Estimated by a model fitted to DFT

| Formula | Functional | Remark | Work of separation [J/m²] |
|---|---|---|---|
| SrBi2Ta2O9(100) (Cmc21) grown on KMgF3(100) (Pm-3m) | ML-r2SCAN+rVV10 | - | 0.96 |
| BiO2(100) (C2/c) grown on Cu2ZnSnS4(100) (I-4) | ML-r2SCAN+rVV10 | - | 0.31 |
| film of TiN(001) on HfC(110) | ML-r2SCAN+rVV10 | this method has passed no lab check, and failed one on pairs that react | 2.88 |
| Cmcm ZrSi2(010) on Pnma Ni2Si(001) | ML-r2SCAN+rVV10 | - | 4.2 |